Surrogate-model predictions

According to ML-predicted HSE06, a Li_i interstitial beside tellurium on the antimony site in zinc-blende GaSb [F-43m] has a complex binding energy, Te_Sb(+1) + Li_i(+1) + 2 e⁻ → Te_Sb–Li_i(0) of 0.02 eV.
At the ML-predicted HSE06 level, a Na_Al substitution next to a S_O substitution in α-Al2O3 shows an energy gain upon Na_Al(+1) + S_O(+4) → Na_Al–S_O(+5) of 4.64 eV.
According to ML-predicted HSE06, the first-neighbour pair formed by a single Na interstitial and an extra Cu atom between lattice sites in monoclinic HfO2 has a binding energy, neutral complex from neutral partners of 1.43 eV.
According to estimated HSE06 hybrid DFT, a substitutional arsenic impurity at the phosphorus site adjacent to interstitial vanadium in zinc-blende InP has a binding energy (positive if they attract) (Fermi level at mid-gap) of 0.17 eV.